Machine-learning estimates, not calculations

ML-r2SCAN+rVV10 run on trigonal CaMg₂N₂(0001)/zircon-type CaCrO₄(100) junction finished: ideal work of separation (W_sep) = 0.9 J/m^2
ML-r2SCAN+rVV10 run on cubic RuAl(100)/hexagonal YGa₂(0001) junction finished: ideal work of separation (W_sep) = 4.7 J/m^2
ML-r2SCAN+rVV10 run on P63/mmc LiO(10-12) on Immm Na2PtO2(010) finished: ideal work of separation (W_sep) = 1.5 J/m^2
ML-r2SCAN+rVV10 run on tetragonal WSi₂(001)/zircon-type CaCrO₄(110) junction (remark: this method failed a lab check: work of separation) finished: ideal work of separation (W_sep) = 1.8 J/m^2
ML-r2SCAN+rVV10 run on tetragonal Hf₂Ge(211)/cubic V₃Si(100) junction finished: ideal work of separation (W_sep) = 3.9 J/m^2
ML-r2SCAN+rVV10 run on cubic CoSi(110)/orthorhombic Si₂CN₄(100) junction (remark: this method failed a lab check: work of separation) finished: ideal work of separation (W_sep) = 1.3 J/m^2
ML-r2SCAN+rVV10 run on D022 NbGa₃(112)/tetragonal ZrSiSe(001) junction finished: ideal work of separation (W_sep) = 1.1 J/m^2
ML-r2SCAN+rVV10 run on hexagonal NiAs(101̄0)/cubic YP(100) junction finished: ideal work of separation (W_sep) = 0.9 J/m^2